{"formula": "ScAg/AlGaSb2(001)", "xc": "ML-DFT (r2SCAN)", "interfacial energy [J m⁻²]": -0.39}
{"formula": "Sr8CaAl40Ag7Pt8", "sg": "#1", "xc": "ML-DFT (r2SCAN)", "predicted electronic band gap [eV]": 0.00}
{"formula": "gold(111) deposited on SrCaGe(100)", "xc": "ML-r2SCAN+rVV10 with HSE06 band edges", "remark": "this method failed a lab check", "φ_Bn [eV]": 0.69}
{"formula": "V2F9", "sg": "#9", "xc": "ML-r2SCAN+U+rVV10", "bulk elastic modulus [GPa]": 20.8}
{"formula": "FeCo4(02-21) surface", "sg": "#166", "xc": "ML-DFT (r2SCAN)", "WF [eV]": 4.60}
{"formula": "a-Al0.76Ti0.24Ox", "xc": "ML-r2SCAN+rVV10", "remark": "a learned potential made the glass", "mass density (ρ) [g/cm3]": 3.40}
{"formula": "Na2PaI6", "sg": "#225", "xc": "ML-r2SCAN+rVV10", "predicted electronic band gap [eV]": 1.12}
{"formula": "Gd7Fe2Ni8O33", "sg": "#115", "xc": "ML-r2SCAN+U", "bulk elastic modulus [GPa]": 167}
{"formula": "ScCu/diamond(001)", "xc": "ML-r2SCAN with HSE06 band edges", "remark": "this method failed a lab check", "φ_Bn [eV]": 4.12}
{"formula": "TaAu2H2", "sg": "R3m", "case": "(11-20) surface", "xc": "ML-r2SCAN+rVV10", "γ_surf [J m⁻²]": 1.32}
{"formula": "a-C0.44Ti0.44N0.12 (ρ = 2.358 g/cm³)", "xc": "ML-r2SCAN+rVV10", "remark": "a learned potential made the glass", "energy of formation from the elements [eV atom⁻¹]": -0.65}
{"formula": "Ca4TiN4(100) surface", "sg": "#63", "xc": "ML-DFT (r2SCAN)", "DFT-r2SCAN adsorption energy of atomic hydrogen [eV]": -0.79}
{"formula": "a-B0.39Sr0.32Hf0.29O1.48", "xc": "ML-r2SCAN with HSE06's shift", "remark": "a learned potential made the glass; this method failed a lab check", "predicted Tauc gap [eV]": 5.96}
{"formula": "Zr", "sg": "Fm-3m", "case": "dilute Nb solute", "xc": "ML-DFT (r2SCAN)", "heat of solution with respect to the pure elemental solute [eV]": 0.58}
{"formula": "PtSnO4", "sg": "#13", "xc": "ML-DFT (r2SCAN)", "directionally averaged lattice thermal conductivity κ_l at 300 K for a monoisotopic composition (Peierls–Boltzmann equation, r2SCAN) [W/m-K]": 33}
{"formula": "MnHfN2", "sg": "#166", "xc": "ML-DFT (r2SCAN)", "shear modulus of elasticity [GPa]": 111}